Approximate values from a learned model for real and hypothetical materials (not first-principles results):

Within ML-r2SCAN meta-GGA, NiNb$_{4}$As (No. 8) is found to have an electron-phonon resistivity at 300 K of 89 μΩ·cm.
Within ML-DFT (PBEsol), V4Ta3 (Cmmm) is found to have an electron-phonon resistivity at 300 K of 36.0 μΩ·cm.
Within ML-r2SCAN meta-GGA, BeSr$_{2}$Si (No. 160) is found to have an electron-phonon resistivity at 300 K of 38.6 μΩ·cm.
Within ML-r2SCAN meta-GGA, Ga$_{4}$Sr$_{3}$Ge$_{4}$ (No. 12) is found to have an electron-phonon resistivity at 300 K of 78 μΩ·cm.
NdTe$_{3}$ (No. 63) was studied in ML-r2SCAN meta-GGA, where its electron-phonon resistivity at 300 K equals 24.8 μΩ·cm.
Within ML-r2SCAN meta-GGA, YTa6C3S6 (C2/m) is found to have an electron-phonon resistivity at 300 K of 64 μΩ·cm.
Y3CrIn2Si2Sn6Pt2 (Pmmm) was studied in ML-PBEsol with spin–orbit coupling, where its electron-phonon resistivity at 300 K equals 49 μΩ·cm.
Within ML-r2SCAN meta-GGA, Zn3Zr (I4/mmm) is found to have an electron-phonon resistivity at 300 K of 22.7 μΩ·cm.
Ni$_{4}$CuSi (No. 65) was studied in ML-r2SCAN meta-GGA, where its electron-phonon resistivity at 300 K equals 7.5 μΩ·cm.
Within ML-DFT (PBEsol), Au$_{4}$Cu (No. 87) is found to have an electron-phonon resistivity at 300 K of 3.60 μΩ·cm.
Zn$_{2}$Au$_{2}$LaCa (No. 164) was studied in ML-r2SCAN meta-GGA, where its electron-phonon resistivity at 300 K equals 34.1 μΩ·cm.
In$_{2}$Ca (No. 194) was studied in ML-r2SCAN meta-GGA, where its electron-phonon resistivity at 300 K equals 26.7 μΩ·cm.